Neural-network predictions for possibly hypothetical materials (not calculations)

compound, symmetry, case, theory, remark, result
CuRhO(PO4), P21/c, at 300 K, ML-DFT-r2SCAN, -, lattice thermal conductivity κ_pure of isotopically pure material 9 W m⁻¹ K⁻¹
Fm-3m Ag(111)/Fddd SrN6(011), -, -, ML-r2SCAN+rVV10, this method failed a lab check, interface separation energy 0.4 J/m^2
As(01-12)–single-layer h-BN interface, -, -, ML-r2SCAN+rVV10 with HSE06 band edges, this method failed a lab check, n-type SBH 3.3 eV
single-layer MoS2/amorphous Nb0.8P0.2O1.7 interface, -, -, ML-r2SCAN with hybrid band edges, a learned potential made the glass; this method failed a lab check, conduction band offset Ec(insulator) − Ec(semiconductor) 0.6 eV
amorphous Ge41Te16S43, -, -, ML-DFT-r2SCAN, a learned potential made the glass, low-frequency dielectric constant 14
Ta3V on amorphous SiO2, -, -, ML-DFT-r2SCAN, a learned potential made the glass, unrelaxed work of separation 2.5 J/m^2
"NbIr/Si(001) Schottky junction, with In segregated at the interface", -, -, ML-DFT-r2SCAN, -, areal energy density of the interface 0.5 J/m^2
Co5Ru2, No. 12, (001) slab, ML-DFT-r2SCAN, -, surface energy σ 2.5 J/m^2